Neural-network predictions:

Calculations on BaCeBe2SnGeP6 [P-1] with ML-HSE06 with spin-orbit coupling where it matters, averaged at 300 K, over all directions yield an avg. mh* at the HSE06 level of 0.8 m_0. With ML-hybrid DFT (HSE06), we obtain for a Se dopant on a P site (Se_P) in yttrium zinc phosphide (YZn₃P₃) [P6₃/mmc, no. 194] (remark: further charges may be stable) a (0/+1) CTL above the VBM of 1.0 eV. With ML-DFT (r2SCAN), we obtain for the (201) surface of Gd3AlO [P4/mbm] a vacuum work function of 3.2 eV. With ML-r²SCAN+rVV10 with HSE06 band edges, we obtain for a Bi-on-Mn antisite (Bi_Mn) in bismuth manganese sulfide (Bi₄MnS₇) [P3̄m1, no. 164] (in the growth that favours it most) (remark: further charges may be stable) a midgap formation energy of -0.3 eV.